Machine-learning estimates, not calculations

{"formula": "4H-carborundum", "case": "complex of a native C interstitial and Sn at the Si position", "xc": "ML-predicted HSE06", "remark": "shallow levels aren't counted", "(+/0) defect level above the top of the valence band [eV]": 1.65}
{"formula": "monoclinic zirconium(IV) oxide", "sg": "P2_1/c", "case": "complex of Ta at the Zr position and Ta at the Zr position", "xc": "ML-predicted HSE06", "binding energy E_b ((Ta_Zr-Ta_Zr)^{+} from Ta_Zr^{0} + Ta_Zr^{+}, positive = bound) [eV]": 0.11}
{"formula": "HfO2", "sg": "Pca21", "case": "N on O's site next to interstitial Cu", "xc": "estimated HSE06", "remark": "shallow levels aren't counted", "(5+/3+) defect level above the top of the valence band [eV]": 1.23}
{"formula": "α-aluminum(III) oxide", "case": "complex of Sb at the Al position and Fe at the Al position", "xc": "ML-predicted HSE06", "remark": "shallow levels aren't counted", "(+/-) defect level above the top of the valence band [eV]": 5.04}
{"formula": "quartz (silicon(IV) oxide)", "sg": "P3_221", "case": "complex of Cr at an interstitial site and Hf at the Si position", "xc": "ML-estimated HSE06", "binding energy E_b ((Hf_Si-Cr_i)^{-} from Hf_Si^{0} + Cr_i^{-}, positive = bound) [eV]": 0.97}
{"formula": "gallium mononitride", "case": "complex of O at an interstitial site and B at the Ga position", "xc": "ML-predicted HSE06", "binding energy E_b (neutral pair from neutral constituents, positive = bound) [eV]": 0.92}